Machine-learning estimates, not calculations

We ran surrogate HSE06 hybrid DFT on the Mn-N pair (Mn_Hf–N_O) in monoclinic HfO2 (P21/c, No. 14) (remark: shallow levels aren't counted) and found that its transition level ε(3−/4−) measured from the VBM is 5.46 eV.